Output of a DFT surrogate for real and hypothetical materials (not calculations):

According to ML-r2SCAN, Na2O3Sn in #12 has an electron effective mass of 0.4 m_e.
At the ML-r2SCAN level, CaGa2Mg2N4 in #8 shows an electron effective mass of 0.24 m_e.
According to ML-r2SCAN+rVV10, C4H6ClN3Zn in #14 has an electron effective mass of 5 m_e.
According to ML-r2SCAN+U, CrCsF11Zr2 in #2 has an electron effective mass of 17 m_e.
At the ML-r2SCAN+U level, MnNaO4Ta in #62 shows an electron effective mass of 1.2 m_e.
According to ML-r2SCAN, Y(SeO3)F in P21/m has an electron effective mass of 1.6 m_e.
At the ML-r2SCAN+rVV10 level, K2O9Si4 in #197 shows an electron effective mass of 0.5 m_e.
At the ML-r2SCAN level, InO5TaZn in #15 shows an electron effective mass of 0.4 m_e.
According to ML-r2SCAN, SrSb3VO8 in Cmcm has an electron effective mass of 2.5 m_e.
At the ML-r2SCAN+rVV10 level, C14H14N2NiO5S2 in P-1 shows an electron effective mass of 7 m_e.
At the ML-r2SCAN level, K2Ag4S3 in C2/m shows an electron effective mass of 0.26 m_e.
At the ML-r2SCAN+rVV10 level, F8Li3 in #14 shows an electron effective mass of 8 m_e.
At the ML-r2SCAN+rVV10 level, Cl6Cs2InK in #225 shows an electron effective mass of 0.6 m_e.
At the ML-r2SCAN level, Ba3Mn2O11W3 in #9 shows an electron effective mass of 2.7 m_e.
At the ML-r2SCAN+rVV10 level, ClINa2 in #29 shows an electron effective mass of 0.4 m_e.
At the ML-r2SCAN+U+rVV10 level, Br2ClMnRb in #166 shows an electron effective mass of 3 m_e.
According to ML-r2SCAN+rVV10, LiN2O2PRa2 in #36 has an electron effective mass of 0.5 m_e.
According to ML-r2SCAN+U, AlCaGaO4 in #91 has an electron effective mass of 0.4 m_e.
According to ML-r2SCAN, Ba2KO15P5 in #7 has an electron effective mass of 0.5 m_e.
At the ML-r2SCAN+rVV10 level, BFH6N7O2 in #2 shows an electron effective mass of 10 m_e.
According to ML-r2SCAN+rVV10, AcCl6Cs2K in #14 has an electron effective mass of 0.5 m_e.
According to ML-r2SCAN, N6Th3W in #36 has an electron effective mass of 1.8 m_e.
According to ML-r2SCAN+rVV10, Ca2O8PdV2 in #12 has an electron effective mass of 3 m_e.
According to ML-r2SCAN, GdO9W2Y in #97 has an electron effective mass of 1.8 m_e.